# Properties predicted by machine learning

Q: What does ML-HSE06 give for the (112̄3) facet of rhombohedral Bi₂S₂Te (R3̄m) (from the bulk band edges)?
A: The ionization potential (IP) is 5.69 eV.

Task: estimate the ML-HSE06 + spin-orbit coupling result for the interface of AlₓGa₁₋ₓN (x = 0.75) with MgₓZn₁₋ₓO (x = 0.1875), strained to ZnO (0001) (remark: this method failed a lab check).
Answer: valence band offset Ev(first layer) − Ev(second layer) -0.20 eV

Task: estimate the ML-r2SCAN result for rhombohedral AgS₂Tm (R3̄m).
Answer: shear modulus of elasticity 16.6 GPa

Task: estimate the ML-r2SCAN+rVV10 result for the (1 0 1) facet of monoclinic Na₃Sr₂Te₆U (C2/m).
Answer: E_surf 0.41 J/m2

Q: What does ML-DD-RSH-CAM give for As_Se in hexagonal molybdenum diselenide (MoSe₂) (P6₃/mmc) (remark: further charges may be stable)?
A: The E(0/+) - E_VBM is 0.01 eV.

Task: estimate the ML-r2SCAN result for Tb4Nb2O11 (P-1) (at 300 K).
Answer: isotopically pure lattice thermal conductivity 3.00 W m⁻¹ K⁻¹

Q: What does ML-r2SCAN+rVV10 with HSE06 band edges give for V_Se in tetragonal CaMnSe₂ (P4̄m2) (remark: further charges may be stable)?
A: The E(0/+) - E_VBM is 1.61 eV.

Q: What does ML-r2SCAN give for hexagonal Al₃RhRu₂Sc₃ (P6̄2m)?
A: The estimated VBM–CBM gap is 0.00 eV.

Task: estimate the ML-HSE06 result for Zn_V in monoclinic silver metavanadate (AgVO₃) (Cm) (remark: further charges may be stable).
Answer: E(0/+) - E_VBM 0.38 eV

Task: estimate the ML model of the study of adsorption in HSE06+D4 (starting from r2SCAN's structures) result for the (101̄0) facet of hexagonal C₂CrMn (P6₃/mmc).
Answer: energy of adsorption of sulfur from D4-corrected HSE06 -1.95 eV

Task: estimate the ML-r2SCAN result for Al9Fe2SiAu (P-3m1).
Answer: estimated VBM–CBM gap 0.00 eV

Q: What does ML-PBEsol give for tetragonal FeLa₃O₃Ru₂V₃ (P4/nmm)?
A: The electrical resistivity at 300 K is 60 μΩ-cm.

Q: What does ML-r2SCAN give for melt-quenched amorphous Si–La–Ti–O–N (24.1 at.% Si, 11.7 at.% La, 3.1 at.% Ti, 39.8 at.% O and 21.4 at.% N) (remark: a learned potential made the glass)?
A: The formation energy is -2.50 eV atom⁻¹.

Task: estimate the ML-r2SCAN result for BaGeOF4 (Pbcm).
Answer: me* 0.57 m0

Task: estimate the ML-r2SCAN result for hexagonal LiN₁₂Si₆TaW₂ (P6̄2m).
Answer: E_form -1.17 eV atom⁻¹

Q: What does ML-r2SCAN+U give for monoclinic Ba₁₆Ca₄Cd₄O₂₅ (P2₁/m)?
A: The bulk modulus B is 77 GPa.